Estimated by a model fitted to DFT

Compound & Symmetry & System & Theory & Remark & Result \\
\hline
Hf1 O4 Zr1 & Pc & complex formed by a substitutional As impurity at the Hf site and a substitutional La impurity at the Hf site, ordered mixed crystal & ML-estimated HSE06 & - & binding energy of the complex (positive = bound) for As$_\text{Hf}^{•}$ + La$_\text{Hf}^{•}$ ⇌ (As$_\text{Hf}$–La$_\text{Hf}$)$^{••}$ 0.48 eV \\
In2 O3 & Ia-3 & Cr hopping between interstitial positions, bixbyite, +1 charge state & ML-estimated r²SCAN & - & migration barrier 0.79 eV \\
monoclinic HfO2 & P21/c & Sc on Hf's site next to Ta on Hf's site & ML-predicted HSE06 & - & binding energy of the complex (positive = bound) for Fermi energy at mid-gap 0.29 eV \\
Ge & - & complex formed by interstitial K and interstitial vanadium & surrogate HSE06 & shallow levels aren't counted & (+/0) thermodynamic transition level below the conduction band edge 0.08 eV \\